Estimates for ideal, clean interfaces

Calculations on Cmcm Hf3AlN(010) on F-43m GaN(110) with ML-estimated r2SCAN+rVV10 (remark: this method failed a lab check: work of separation) yield a separation work of 3.94 J/m2. Calculations on P6/mmm VB₂(101̄1) on top of P6₃/mmc Ho(0001) with ML-estimated r2SCAN+rVV10 yield a separation work of 3.59 J/m2. With ML-estimated r2SCAN+rVV10, we obtain for Im-3m Mo(100) on P21/c As2S3(010) (remark: this method failed a lab check: work of separation) a separation work of 2.9 J/m2. Calculations on a Cu₃Au(111)/molybdenum disilicide-structured MoSi₂(001) stack with ML-estimated r2SCAN+rVV10 (remark: this method has passed no lab check, and failed one on pairs that react) yield an ideal work of separation (W_sep) of 3.08 J/m2. Calculations on Imma Zn₂SnO₄(001) [spinel (100)] on top of Cmce Ba₂PdF₆(100) with ML-estimated r2SCAN+rVV10 yield a separation work of 1.31 J/m2. With ML-estimated r2SCAN+rVV10, we obtain for I4/mmm MoSi₂(101) on top of Pmna PdP₂O₆(010) (remark: this method failed a lab check: work of separation) a separation work of 1.3 J/m2. Calculations on Fd3̄m Ca₂Ta₂O₇(110) on top of Fddd Sc₂S₃(001) with ML-estimated r2SCAN+rVV10 yield a separation work of 0.8 J/m2. Calculations on I4₁/amd Sn(100) on top of Cmc2₁ Ag₂GeS₃(010) with ML-estimated r2SCAN+rVV10 (remark: this method failed a lab check: work of separation) yield a separation work of 0.75 J/m2. Calculations on Pm3̄n V₃Sb(111) on top of Pnma PtSi(100) with ML-estimated r2SCAN+rVV10 yield a separation work of 4.3 J/m2. With ML-estimated r2SCAN+rVV10, we obtain for Pbcn W2C(101) on P21/m Ir4Si5(001) a separation work of 4.48 J/m2. With ML-estimated r2SCAN+rVV10, we obtain for Pm3̄m TaIr₃(100) on top of I4/mmm ZrAl₃(001) a separation work of 6.78 J/m2. Calculations on Pm3̄m LaCd(110) on top of P4/nmm LaSF(101) with ML-estimated r2SCAN+rVV10 (remark: this method failed a lab check: work of separation) yield a separation work of 1.21 J/m2.